compound & theory & remark & formation energy [eV/atom] \\
\hline
amorphous Ge$_{0.46}$Te$_{0.37}$Se$_{0.17}$ & ML-r2SCAN+D3 & a learned potential made the glass & 0.0 \\
amorphous As45Ga7Te48 & ML-r2SCAN+D3 & a learned potential made the glass & 0.1 \\
amorphous Ge$_{0.16}$As$_{0.15}$Sb$_{0.69}$ & ML-r2SCAN+D3 & a learned potential made the glass & 0.0 \\
amorphous Si29Se71 & ML-r2SCAN+D3 & a learned potential made the glass & -0.3 \\
amorphous Mg$_{0.43}$Si$_{0.29}$Al$_{0.28}$O$_{1.43}$ & ML-r²SCAN & a learned potential made the glass & -3.0 \\
amorphous Al56Si34La10 oxide & ML-r²SCAN & a learned potential made the glass & -3.1 \\
amorphous Si$_{0.82}$Sr$_{0.13}$Ta$_{0.05}$O$_{1.9}$ & ML-r²SCAN & a learned potential made the glass & -3.0 \\
amorphous Si56La36Er8 oxynitride with 20% N & ML-r²SCAN & a learned potential made the glass & -2.9 \\
amorphous Ge$_{0.09}$Sb$_{0.11}$S$_{0.8}$ & ML-r2SCAN+D3 & a learned potential made the glass & -0.1 \\
amorphous Al57Si30Ta13 oxide & ML-r²SCAN & a learned potential made the glass & -3.0 \\
amorphous Se$_{0.24}$S$_{0.76}$ & ML-r2SCAN+D3 & a learned potential made the glass & 0.0 \\
amorphous Ga72Sr17Y11 oxynitride with 26% N & ML-r²SCAN & a learned potential made the glass & -2.1 \\